Properties predicted by machine learning for materials that may not exist:

CaFe2Ta6 (space group Immm), (100) surface
functional: an ML model of the study of adsorption in HSE06 (starting from r²SCAN's structures)
adsorption energy E_ads of S at the HSE06 level: -3.50 eV

Ba3RhAu(100) slab (space group P2_1/m)
functional: an ML model of the study of adsorption in HSE06 (starting from r²SCAN's structures)
HSE06 adsorption energy of CO: -1.27 eV